MgZr2PtGa3Ge2 [Amm2] | ML-r²SCAN | bulk modulus 113 GPa
CeZrMn2O6 [P4mm, tetragonal] | ML-r²SCAN+U | bulk modulus 146 GPa
Ag9Pd4La11 [Cmmm, orthorhombic] | ML-r²SCAN | bulk modulus 59 GPa
Nb4Ti8O23 [P-3m1, trigonal] | ML-r²SCAN+U | bulk modulus 187 GPa